Provenance: each value below was estimated by a machine-learned model emulating the named method, and none was calculated or measured. Some random noise has been added.

Q: What is the ML-predicted HSE06 incremental binding energy (separate cluster and interstitial minus the combined complex, all neutral) for interstitial Au trapped by a vacant site bordered by three Al in substitutional positions in silicon? A: 4.4 eV.
Modelling silicon containing a single Mg atom replacing Si and the Hf-on-Si substitution as nearest neighbours with ML-predicted HSE06, one finds that the binding energy (drop in energy from two distant neutral defects to one neutral pair) is 1.8 eV.
The ML-predicted HSE06 binding energy (energy released when two neutral defects form a neutral pair) for a pair of adjacent defects in SiGe, ordered as zinc blende (the real alloy is random) comprising one O atom in an interstitial position and the Sc-on-Ge substitution is 1.60 eV.
As for an interstitial Pt atom trapped by the dopant-decorated vacancy Zn3V in Ge, the trapping energy (energy released when the neutral cluster binds one more neutral interstitial) with ML-predicted HSE06 comes out at 2.71 eV.
The predicted incremental binding energy (separate cluster and interstitial minus the combined complex, all neutral) for a vacant site bordered by two Te in substitutional positions in silicon after capturing the N interstitial, using ML-predicted HSE06, is 2.54 eV.
